Estimated by a model fitted to DFT

Compound  Space group  System  Theory  Migration barrier [eV]
ZrO2  P21/c  Si migration by the vacancy mechanism, monoclinic, on O's site, paired with a vacancy of O, charge 0  ML-HSE06  2.61
4H-SiC  -  C-vacancy-assisted migration of C-site Nb, +1 charge state  surrogate r2SCAN  5.93